These calculated values have been blurred a little, so none is exact

Q: What does approximate HSE06 hybrid DFT give for C on O's site next to C on O's site in monoclinic ZrO2 [P21/c] (remark: a level of C_O–C_O may be missing)?
A: The transition level (-2/0) above E$_v$ is 4.25 eV.

Task: estimate the approximate HSE06 hybrid DFT result for N on O's site next to interstitial H in α-Al2O3 [R-3c].
Answer: double donor level (+1/+2) above E$_v$ 0.58 eV

Q: What does approximate HSE06 hybrid DFT give for an O$_\text{Se}$-N$_\text{Se}$ pair in 2H-tungsten(IV) selenide (remark: N_Se–O_Se(+1) has its parts in two layers; at or just beyond a band edge in HSE06)?
A: The donor level (0/+1) above E$_v$ is -0.21 eV.

Q: What does approximate HSE06 hybrid DFT give for a P$_\text{N}$-Be$_\text{Ga}$ pair in wurtzite gallium mononitride (remark: Be_Ga–P_N(+5) can rearrange into a lower defect; Be_Ga–P_N(+5) has rearranged away from the named sites; Be_Ga–P_N(+5) may not be converged; Be_Ga–P_N can rearrange into a lower defect)?
A: The transition level (+1/+5) above E$_v$ is -0.39 eV.

Q: What does approximate HSE06 hybrid DFT give for a Na$_\text{i}$-Ge$_\text{Si}$ pair in α-quartz silicon(IV) oxide [P3$_2$21] (remark: the host may rearrange around Ge_Si–Na_i(-1))?
A: The transition level (-1/+1) above E$_v$ is 5.16 eV.

Q: What does approximate HSE06 hybrid DFT give for Al on Ga's site next to S on O's site in β-Ga2O3 [C2/m]?
A: The transition level (0/+2) above E$_v$ is 1.98 eV.

Task: estimate the approximate HSE06 hybrid DFT result for a V$_\text{Si}$-V$_\text{N}$ pair in β-trisilicon tetranitride [P6$_3$/m].
Answer: acceptor level (-1/0) above E$_v$ 0.46 eV

Task: estimate the approximate HSE06 hybrid DFT result for a Hf$_\text{Al}$-Be$_\text{Al}$ pair in w-aluminium nitride.
Answer: acceptor level (-1/0) above E$_v$ 5.67 eV

Task: estimate the approximate HSE06 hybrid DFT result for a Zr$_\text{Hf}$-C$_\text{O}$ pair in monoclinic hafnium(IV) oxide [P2$_1$/c].
Answer: transition level (+3/+4) above E$_v$ 1.98 eV

Q: What does approximate HSE06 hybrid DFT give for a H$_\text{i}$ center in cubic zinc monosulfide?
A: The transition level (-1/+1) above E$_v$ is 2.7 eV.

Task: estimate the approximate HSE06 hybrid DFT result for a V$_\text{N}$-C$_\text{N}$ pair in c-boron nitride (remark: C_N–v_N can rearrange into a lower defect).
Answer: double acceptor level (-2/-1) above E$_v$ 5.11 eV

Q: What does approximate HSE06 hybrid DFT give for a V$_\text{S}$-Nb$_\text{Mo}$ pair in 2H-moly disulfide?
A: The double acceptor level (-2/-1) above E$_v$ is 1.37 eV.

Task: estimate the approximate HSE06 hybrid DFT result for an Al$_\text{C}$-Al$_\text{C}$ pair in diamond (carbon).
Answer: double acceptor level (-2/-1) above E$_v$ 4.68 eV

Task: estimate the approximate HSE06 hybrid DFT result for a V$_\text{O}$-B$_\text{Mg}$ pair in B1 magnesium monoxide (remark: B_Mg–v_O can rearrange into a lower defect).
Answer: double donor level (+1/+2) above E$_v$ 3.45 eV

Task: estimate the approximate HSE06 hybrid DFT result for Al on Zr's site next to Ta on Hf's site in HfZrO4 [Pc] (an ordered alloy) (remark: the host may rearrange around Al_Zr–Ta_Hf(+2)).
Answer: double donor level (+1/+2) above E$_v$ 0.97 eV

Task: estimate the approximate HSE06 hybrid DFT result for a V$_\text{O}$-Ge$_\text{Y}$ pair in C-type yttrium sesquioxide.
Answer: transition level (+1/+3) above E$_v$ 3 eV

Task: estimate the approximate HSE06 hybrid DFT result for F on O's site next to a vacancy of O in cubic Sc2O3 [Ia-3].
Answer: triple donor level (+2/+3) above E$_v$ 3.22 eV

Q: What does approximate HSE06 hybrid DFT give for Mg on Si's site next to a vacancy of Si in 4H-SiC [P63mc] (remark: Mg_Si–v_Si(0) can rearrange into a lower defect; Mg_Si–v_Si can rearrange into a lower defect)?
A: The donor level (0/+1) above E$_v$ is 0.39 eV.

Task: estimate the approximate HSE06 hybrid DFT result for a Si$_\text{Al}$ center in zinc-blende aluminium arsenide [F-43m] (remark: at or just beyond a band edge in HSE06).
Answer: transition level (-1/+1) above E$_v$ 2.25 eV

Task: estimate the approximate HSE06 hybrid DFT result for Al on La's site next to N on O's site in hexagonal La2O3 [P-3m1].
Answer: transition level (-1/+2) above E$_v$ 2.8 eV

Q: What does approximate HSE06 hybrid DFT give for an Y$_\text{Zr}$-F$_\text{O}$ pair in zircon-type ZrSiO$_4$?
A: The donor level (0/+1) above E$_v$ is 0.16 eV.

Task: estimate the approximate HSE06 hybrid DFT result for a Sb$_\text{Ge}$-As$_\text{Ge}$ pair in rutile germanium(IV) oxide.
Answer: transition level (0/+2) above E$_v$ 3.17 eV

Q: What does approximate HSE06 hybrid DFT give for a P$_\text{In}$-Be$_\text{In}$ pair in zinc-blende indium monophosphide [F-43m]?
A: The acceptor level (-1/0) above E$_v$ is 1.09 eV.

Q: What does approximate HSE06 hybrid DFT give for a H$_\text{i}$-V$_\text{Si}$ pair in sinoite (disilicon dinitride oxide) (remark: v_Si–H_i(-3) may not be converged)?
A: The triple acceptor level (-3/-2) above E$_v$ is 3.44 eV.